ML-r2SCAN+rVV10 gives Si–Mg–B–O–N glass (32.6 at.% Si, 6.5 at.% Mg, 1.6 at.% B, 29.6 at.% O and 29.6 at.% N) (remark: a learned potential made the glass) a mean bond length of 1.755 Å. ML-r2SCAN+U predicts that CoIn2GeO6 (R3) has a bulk over shear modulus of 2.47. ML-r2SCAN+U predicts that NASICON-type SrMo₂(PO₄)₃ has a spin polarisation at Fermi level of 100 %. ML-r2SCAN+rVV10 predicts that ZrNBr (R3, rhombohedral) has a cohesive energy with spin-orbit coupling of 5.90 eV/atom.